To the reader: each result here is what a machine-learned model estimates the named functional would give, not a calculation or measurement. Some random noise has been added.

With exchange and correlation described by ML-HSE06, the neutral-pair binding energy for zinc-blende GaP containing an interstitial Cl atom and Sc at a site normally held by Ga as nearest neighbours is about 1.33 eV.
Within the ML-HSE06 approximation, the pair binding energy for a defect pair in zinc-blende ZnSe with a single As atom replacing Se next to a vacant Se site (remark: all defects neutral) takes the value 2.58 eV.
Question: For AgMg(110) in contact with W2B(101) (CuAl2 structure) across an interface containing 1.3e15 atoms/cm² of C (remark: this method has passed no lab check, and failed one on pairs that react), what is the relaxed work of separation in ML-r2SCAN+rVV10? Answer: 1.8 J/m².
Method: ML-r2SCAN; property: interfacial dopant segregation energy; structure: one Zn atom in an interstitial position at the interface of Si(001) with an overlayer of Ta2Co (remark: an idealized interface); value: about -2.8 eV.
[ML-r2SCAN] The separation energy per unit area (after relaxation, impurity kept on the side that minimizes the energy) for the interface between Cu(001) and N-ended TaN(0001) (tungsten carbide structure) containing B at 0.38 monolayer coverage (remark: not checked against measurements) is 1.34 J/m².
The ML-r2SCAN+rVV10 relaxed separation work for an overlayer of Ru(0001) on β-silicon nitride-type Si3N4(10-10) with Mg at 1/4 monolayer coverage at the buried interface (remark: this method failed its lab check) is 3.6 J/m2.
For interstitial Pt trapped by a vacancy decorated with two Te on adjacent substitutional sites in Ge (Fd-3m), we find the ML-HSE06 sequential binding energy (energy with which the preformed neutral cluster holds one further neutral interstitial) to be 2.9 eV.
Checked the ML-r2SCAN segregation energy per atom (most stable interface position minus a position inside the semiconductor) for a single W interstitial located at the SiGe(001)/Lu (hcp) boundary (remark: an idealized interface) and got -2.1 eV.
Result for the Sn(100)/LaGaO3(120) (orthorhombic perovskite structure) interface with 1.25 ML of C (remark: not checked against measurements), ML-r2SCAN level, separation energy per unit area (after relaxation, impurity kept on the side that minimizes the energy): about 0.0 J/m².
If ML-r2SCAN+rVV10 is used for Ba(110) on bixbyite-type Sc2O3(110) with an amount of Mn equivalent to 3/4 ML trapped beneath the film (remark: this method failed a lab check: a work of adhesion's change between two substrates), the resulting work of adhesion (energy per area to part the interface into relaxed surfaces, leaving the impurity where the energy is lower) is 0.8 J/m2.
The ML-r2SCAN+rVV10 functional places the work of separation for the Nb(110)/PtCoO2(01-12) (delafossite structure) junction incorporating N at a coverage of 0.56 ML (remark: this method has passed no lab check, and failed one on pairs that react) at 2.9 J/m2.
This section concerns Ca on a host lattice site immediately neighbouring Zr substituting for Ge in germanium, whose neutral-state binding energy in ML-HSE06 is about 2.44 eV.
At the ML-r2SCAN+rVV10 level, the relaxed adhesion energy (work per area to split the interface, minimized over which surface keeps the impurity) for the Rh(111)/LiNbO3(11-20) (lithium niobate structure) interface with an amount of F equivalent to 0.63 ML (remark: this method failed a lab check: a work of adhesion's change between two substrates) is about 1.33 J/m2.
What does ML-r2SCAN+rVV10 give for the relaxed separation work (lower of the values for leaving the impurity on the film or on the substrate) of the Y(0001)/tetragonal zirconia-type ZrO2(001) stack with 1.2e15 Cl atoms per square centimetre between the layers (remark: this method failed a lab check: a work of adhesion's change between two substrates)? 1.22 J/m2.
The ML-HSE06 prediction for the neutral complex binding energy of a single Hf atom replacing Ge as a nearest neighbour of substitutional Br on the Ge site in Ge is about 2.6 eV.
For reference, the ML-r2SCAN relaxed adhesion energy (work per area to split the interface, minimized over which surface keeps the impurity) for Al2O3(100) (β-gallia structure) covered first with 6.1 C atoms per square nanometre and then with Sb(0001) (remark: not checked against measurements) is 0.0 J/m2.
For a system consisting of Cu(001) bonded to W5Si3-type W5Si3(101) with 11.6 atoms/nm² of N in between (remark: this method has passed no lab check, and failed one on pairs that react), the ML-r2SCAN+rVV10 relaxed separation energy per unit area is 2.06 J/m2.
